Task: estimate the ML-DFT (r2SCAN) result for amorphous Pt35B22Si22Ni21 oxynitride with 45% N (remark: a learned potential made the glass).
Answer: static dielectric constant 11

Q: What does ML-DFT (r2SCAN) give for amorphous TaSnInO<sub>x</sub> (Ta:Sn:In = 47:29:24) (remark: a learned potential made the glass)?
A: The static dielectric constant is 17.

Q: What does ML-DFT (r2SCAN) give for amorphous Zr–O–H (77 at.% Zr, 6 at.% O and 17 at.% H, ρ = 2.153 g/cm³) (remark: a learned potential made the glass)?
A: The static dielectric constant is 17.

Task: estimate the ML-DFT (r2SCAN) result for amorphous SiNaMgO<sub>x</sub> (Si:Na:Mg = 69:24:7) (remark: a learned potential made the glass).
Answer: static dielectric constant 5.3